Estimates for ideal, clean interfaces

Calculations on the CsCuO(110)/AgAlTe2(101) interface with ML-estimated r2SCAN+rVV10 yield a separation work of 0.38 J/m2.

With ML-estimated r2SCAN+rVV10, we obtain for the KErTe2(11-20)/Sc2Si2O7(110) interface a separation work of 0.59 J/m2.

With ML-estimated r2SCAN+rVV10, we obtain for P4/mmm CoPt(100) on P42/mnm SnO2(110) (remark: this method failed a lab check: work of separation) a separation work of 1.59 J/m2.

Calculations on the V2AlC(0001)/Co3O4(111) interface with ML-estimated r2SCAN+rVV10 (remark: this method failed a lab check: work of separation) yield a separation work of 4.59 J/m2.